# ML estimates for possibly hypothetical materials

Calculations on β-Al1.25In0.25Ga0.5O3/β-Al0.75Ga1.25O3 on β-Al0.5Ga1.5O3(−201) with an ML model of a dielectric-dependent hybrid+SOC (remark: this method failed a lab check) yield a conduction band lineup (β-Al0.75Ga1.25O3 measured from β-Al1.25In0.25Ga0.5O3) of -0.2 eV.
With ML-r²SCAN, we obtain for Mn4 Mo1 Nb5 (P4/mmm, tetragonal) a predicted bandgap of 0.0 eV.
With ML-r²SCAN+rVV10 with HSE06 band edges, we obtain for Fd-3m Lu2Ti2O7(110) on I-42d CuBSe2(101) a valence band lineup (Lu2Ti2O7 measured from CuBSe2) of -3.0 eV.
With ML-r²SCAN+rVV10 with HSE06 band edges, we obtain for Al3Sc(111) on MgCO3(10−14) (calcite structure) a Schottky barrier Φ_n of 2.2 eV.